At the ML-r2SCAN meta-GGA level, Au6RhRu5 (space group Immm) shows a reflectance (650 nm) of 72.8 %. According to ML-r2SCAN meta-GGA, La$_4$Ba (space group Pbam) has a reflectance (650 nm) of 67.6 %.